An Al dopant on a Si site (AlSi) in AgGeSiP3 (Cm, monoclinic) was studied in ML-r²SCAN with HSE06 band edges (remark: further charges may be stable), where its (0/1-) charge transition level above the VBM equals 0.04 eV.
Within ML-DFT-r2SCAN, Ni2WTa3 (Fmm2, orthorhombic) is found to have a B0 of 252 GPa.
Within ML-DFT-HSE06, Cu3SbTe2S2 (Pmn2_1, orthorhombic) is found to have an estimated energy gap of 0.03 eV.
A neutral N vacancy defect (VN) in TaGe6Mo2W3N14 (P-31m, trigonal) (N-rich) was studied in ML-DFT-r2SCAN, where its formation energy E_f equals 1.71 eV.
Within ML-r²SCAN+rVV10, the NiSi2(110)/ML ZrNCl junction is found to have a work per unit area to rigidly separate the interface of 0.28 J/m^2.
Ti54Sc26Zr20 glass was studied in ML-DFT-r2SCAN (remark: a learned potential made the glass), where its formation energy per atom (E_form) equals 0.16 eV per atom.
amorphous Se71Ge24Ga5 was studied in ML-r²SCAN with HSE06's shift (remark: a learned potential made the glass; this method failed a lab check), where its estimated Tauc optical gap equals 1.65 eV.
Within ML-DFT-r2SCAN, Zr3HfMgSc (P2_1/m, monoclinic) is found to have a B0 of 76 GPa.
A neutral In vacancy defect (VIn) in SnIn3C4 (Immm, orthorhombic) (In-rich) was studied in ML-DFT-r2SCAN, where its formation energy E_f equals 0.46 eV.
Bi6Cu12Ga5In10Sb3 (Cmmm, orthorhombic) was studied in ML-DFT-r2SCAN, where its shear modulus equals 26.4 GPa.
The Sb self-interstitial (Sb_i) in B3 AlSb (in the growth that favours it most) was studied in ML-r²SCAN with HSE06 band edges (remark: further charges may be stable), where its formation energy ΔEf with the Fermi level at the center of the bandgap equals 3.33 eV.
Within ML-DFT-HSE06, Bi3Sn2Tl6Np3Te2Se12 (P2/m, monoclinic) is found to have an estimated energy gap of 0.71 eV.
monolayer ZrS2 on Sn(101) was studied in ML-r²SCAN+rVV10 with HSE06 band edges (remark: this method failed a lab check), where its electron Schottky barrier equals 0.32 eV.
Sn4Ti6Gd (R-3m, rhombohedral) was studied in ML-DFT-r2SCAN, where its Drude plasma frequency equals 2.28 eV.
NiCa2TeO6 (101) (C2, monoclinic) (from the bulk band edges) was studied in ML-DFT-HSE06, where its IP equals 6.27 eV.
Ti3SiC2 MAX phase was studied in ML-r²SCAN, from the Fermi surface, where its mean intraband plasma frequency equals 4.35 eV.